Properties predicted by machine learning (not calculations).

ML-r2SCAN+rVV10 run on rock salt-structured HfC (110) with a CuPd (110) overlayer (remark: this method failed a lab check) finished: reversible work per unit area to separate the interface into two free surfaces = 4.01 J m-2
ML-r2SCAN+rVV10 run on CuAu(101) on C(110) (diamond structure) (remark: this method failed a lab check) finished: reversible work per unit area to separate the interface into two free surfaces = 2.62 J m-2
ML-r2SCAN+rVV10 run on zabuyelite-structured Li2CO3 (001) with a Tl (0001) overlayer (remark: this method failed a lab check) finished: reversible work per unit area to separate the interface into two free surfaces = 0.29 J m-2
ML-r2SCAN+rVV10 run on Ca-terminated orthorhombic perovskite-structured CaSnO3 (010) with a CoAl (110) overlayer (remark: this method failed a lab check) finished: reversible work per unit area to separate the interface into two free surfaces = 1.12 J m-2
ML-r2SCAN+rVV10 run on fluorite-structured CaF2 (110) with a Ni (111) overlayer (remark: this method failed a lab check) finished: reversible work per unit area to separate the interface into two free surfaces = 0.60 J m-2
ML-r2SCAN+rVV10 run on Pt(111) on SrMoO4(112) (scheelite structure) (remark: this method failed a lab check) finished: reversible work per unit area to separate the interface into two free surfaces = 0.74 J m-2
ML-r2SCAN+rVV10 run on rock salt-structured LiCl (001) with an In (101) overlayer (remark: this method failed a lab check) finished: reversible work per unit area to separate the interface into two free surfaces = 0.25 J m-2
ML-r2SCAN+rVV10 run on cubic perovskite-structured KMgF3 (110) with a Mo (110) overlayer (remark: this method failed a lab check) finished: reversible work per unit area to separate the interface into two free surfaces = 0.77 J m-2
ML-r2SCAN+rVV10 run on Ti-terminated 211 MAX-structured Ti2AlN (0001) with a Na (110) overlayer (remark: this method failed a lab check) finished: reversible work per unit area to separate the interface into two free surfaces = 1.49 J m-2
ML-r2SCAN+rVV10 run on Ga2O3 (11−20) (corundum type) with a La (001) overlayer (remark: this method failed a lab check) finished: reversible work per unit area to separate the interface into two free surfaces = 2.92 J m-2
ML-r2SCAN+rVV10 run on Co2Si-structured Ni2Si (210) with a Ti (0001) overlayer (remark: this method failed a lab check) finished: reversible work per unit area to separate the interface into two free surfaces = 4.67 J m-2
ML-r2SCAN+rVV10 run on Mo(110) on ZrO2(100) (polar orthorhombic hafnia structure) (remark: this method failed a lab check) finished: reversible work per unit area to separate the interface into two free surfaces = 2.22 J m-2
ML-r2SCAN+rVV10 run on rock salt-structured KBr (110) with an AgMg (110) overlayer (remark: this method failed a lab check) finished: reversible work per unit area to separate the interface into two free surfaces = 0.36 J m-2
ML-r2SCAN+rVV10 run on Si3N4 (0001) (β-silicon nitride type) with a Ba (110) overlayer (remark: this method failed a lab check) finished: reversible work per unit area to separate the interface into two free surfaces = 1.83 J m-2
ML-r2SCAN+rVV10 run on rhombohedral perovskite-structured LaAlO3 (10−14) with a Bi (0001) overlayer (remark: this method failed a lab check) finished: reversible work per unit area to separate the interface into two free surfaces = 0.39 J m-2
ML-r2SCAN+rVV10 run on rock salt-structured CaO (001) with a Cd (0001) overlayer (remark: this method failed a lab check) finished: reversible work per unit area to separate the interface into two free surfaces = 0.62 J m-2
ML-r2SCAN+rVV10 run on MnP-structured PtSi (011) with a Be (0001) overlayer (remark: this method failed a lab check) finished: reversible work per unit area to separate the interface into two free surfaces = 2.30 J m-2
ML-r2SCAN+rVV10 run on Bi(0001) on B-ended HfB2(0001) (aluminium diboride structure) (remark: this method failed a lab check) finished: reversible work per unit area to separate the interface into two free surfaces = 1.44 J m-2
ML-r2SCAN+rVV10 run on Si-terminated FeSi-structured CoSi (111) with a Sb (0001) overlayer (remark: this method failed a lab check) finished: reversible work per unit area to separate the interface into two free surfaces = 1.34 J m-2
ML-r2SCAN+rVV10 run on Zr-terminated orthorhombic perovskite-structured SrZrO3 (010) with a Sb (0001) overlayer (remark: this method failed a lab check) finished: reversible work per unit area to separate the interface into two free surfaces = 0.41 J m-2
ML-r2SCAN+rVV10 run on rutile-structured MgF2 (100) with a Na (110) overlayer (remark: this method failed a lab check) finished: reversible work per unit area to separate the interface into two free surfaces = 0.28 J m-2
ML-r2SCAN+rVV10 run on Si3N4 (10−10) (β-silicon nitride type) with a Cu (111) overlayer (remark: this method failed a lab check) finished: reversible work per unit area to separate the interface into two free surfaces = 1.94 J m-2
ML-r2SCAN+rVV10 run on SrO-terminated cubic perovskite-structured SrTiO3 (001) with an Al (111) overlayer (remark: this method failed a lab check) finished: reversible work per unit area to separate the interface into two free surfaces = 0.92 J m-2
ML-r2SCAN+rVV10 run on fluorite-structured SrF2 (111) with a Cd (0001) overlayer (remark: this method failed a lab check) finished: reversible work per unit area to separate the interface into two free surfaces = 0.35 J m-2